## Li3Lu3Ti4C2O18 (space group P-1)
ML-r2SCAN results
formation energy: -2.9 eV per atom

## La2O12Re4Sr (space group #6)
ML-r2SCAN results
mean electron effective mass: 3 electron masses